formula	space group	case	functional	remark	result
germanium(II) sulfide (GeS)	Pnma, No. 62	Ge-site Al	ML-HSE06	further charges may be stable	E(0/−) - E_VBM 1.04 eV
interface of In₀.₅₆₂₅Al₀.₄₃₇₅As₀.₈₁₂₅P₀.₁₈₇₅ with InGaAs (In fraction 0.4375), pseudomorphic on GaAs(001)	-	-	ML-HSE06 + spin-orbit coupling	this method failed a lab check	valence band offset Ev(In₀.₅₆₂₅Al₀.₄₃₇₅As₀.₈₁₂₅P₀.₁₈₇₅) − Ev(In₀.₄₃₇₅Ga₀.₅₆₂₅As) -0.30 eV
cubic TbNiSb (100) covered by cubic NaBr (100)	-	-	ML-r2SCAN+rVV10 with HSE06 band edges	4f levels left out	valence band offset Ev(NaBr) − Ev(TbNiSb) -4.54 eV
calcium magnesium zinc antimonide (Ca₂Mg₄ZnSb₂₈)	P4/mmm, No. 123	interchange of one Mg atom and one Zn atom, charge: 0	ML-r2SCAN+rVV10	-	site-exchange energy for two neighboring atoms -0.09 eV
cubic KBr (100)/cubic IrP₃ (110) stack, lattice match 2	-	-	ML-r2SCAN+rVV10	this method failed a lab check	interfacial work of separation 0.43 J/m²
34.2La₂O₃-65.8HfO₂ glass (mol%)	-	-	ML-r2SCAN with HSE06's shift	a learned potential made the glass; this method failed a lab check	estimated E_Tauc 5.40 eV
hafnium zirconium nitride (Hf₅ZrN₅)	C2/m, No. 12	-	ML-r²SCAN	-	intrinsic resistivity at 300 K 36.4 μΩ·cm
single-layer PtSe₂ contacted by TiN (100)	-	-	ML-r2SCAN+rVV10	-	unrelaxed work of adhesion 1.02 J/m²
Ca4PdAl7S3(BS3)8F	R3	-	ML-HSE06	-	estimated energy band gap 2.15 eV
tetragonal SnO₂ (101) covered by trigonal MgI₂ (0001), lattice match 2	-	-	ML-r2SCAN+rVV10 with HSE06 band edges	-	valence band offset Ev(MgI₂) − Ev(SnO₂) 1.44 eV
barium silver phosphide (Ba₅AgP)	P2₁/m, No. 11	-	ML-r2SCAN+rVV10	-	shear modulus 5.7 GPa
R-3m Bi(0001) on P-3m1 AgScSe2(0001)	-	-	ML-r2SCAN+rVV10	this method failed a lab check	interfacial work of separation 0.71 J/m²
strontium zirconium titanium oxide (Sr₂ZrTiO₆)	P4mm, No. 99	-	ML-r2SCANh	-	electronic part of the relative permittivity (εel) 4.43
In0.8125Al0.1875Sb/InSb on CdTe(001)	-	-	ML-HSE06 + spin-orbit coupling	this method failed a lab check	conduction band offset Ec(InSb) − Ec(In₀.₈₁₂₅Al₀.₁₈₇₅Sb) -0.20 eV
GaAlSb2	P-4m2	-	ML-r²SCAN	-	κL (avg., isotopically pure, 300 K, r2SCAN-BTE) 43 W/(m K)
Ti₀.₅₄La₀.₁₉Si₀.₁₅B₀.₁₂O₁.₂₃N₀.₄₁ glass	-	-	ML-r2SCAN with HSE06's shift	a learned potential made the glass; this method failed a lab check	estimated E_Tauc 3.54 eV
Li2MnHf2Se6	C2/m	(100) surface	an ML model of the study of adsorption in HSE06 (starting from r2SCAN+rVV10's structures)	-	adsorption energy E_ads of O at the HSE06 level 1.35 eV
crystalline HfMoC₂ gate on a-HfO₂	-	-	ML-r²SCAN	a learned potential made the glass	unrelaxed W_sep 1.99 J/m²
Mg-Zn-Ga compound Mg₃Zn₄Ga₂	C2/m, No. 12	-	ML-r²SCAN	-	estimated energy band gap 0.00 eV
nickel aluminum boride (Ni₃Al₂B₂)	Cmmm, No. 65	(001) face	ML-r²SCAN	-	WF 4.55 eV
Y-Mg-Cu compound Y₃Mg₂Cu	P4/mmm, No. 123	-	ML-r²SCAN	-	bulk modulus B0 50.1 GPa
MgB₉N	R-3m, No. 166	N-site Se	ML-HSE06	further charges may be stable	E(+/0) - E_VBM 2.42 eV
rutile IrO₂ (100) contact to orthorhombic Si₂CN₄ (100)	-	-	ML-r2SCAN+rVV10 with HSE06 band edges	this method failed a lab check	n-type barrier height 4.16 eV
amorphous Ge27Ga28Te45	-	-	ML-r2SCAN+rVV10	a learned potential made the glass	Young's modulus 38.9 GPa